Neural-network predictions for known or invented materials (not simulated directly)

## BaMg₂(CO₃)₂F₂ (Cmcm)
ML-r²SCAN results
arithmetic mean of the phonon frequencies: 503 cm-1

## Ni₂PdIrO₆ (R3)
ML-r2SCAN+U results
spontaneous magnetization: 0.171 T

## ordered Cs₀.₅K₀.₅YSiSe₄ (P-1)
ML-r2SCAN+rVV10 shifted to the HSE06 gap results
limiting efficiency of a 0.5-micrometre-thick solar cell based on the direct absorption spectrum: 2.4 %

## Al₂ZrO₅(0 1 0) surface (Cmc2₁)
ML-r²SCAN results
half the trace of the surface stress tensor (tensile positive): 0.65 N/m

## V₂RuTe₆ (C2/m)
ML-r2SCAN+rVV10 results
optical reflectivity R at 633 nm: 43.2 %

## tetragonal Si₃Ge(110) [diamond structure (100)]/tetragonal CuBSe₂(101) heterojunction
ML-r2SCAN+rVV10 with HSE06 band edges results
conduction-band edge of the film above that of the substrate: -1.18 eV

## Rb3GePSe7 (P-1), I on Se's site
ML-r2SCAN+rVV10 with HSE06 band edges results
remark: further charges may be stable
donor ionization energy (1+/0): 1.35 eV

## Ta₄In₅Ni₆Ag₁₆Ru₅ (P2/m)
ML-r²SCAN results
unscreened free-electron (Drude) plasma energy: 3.17 eV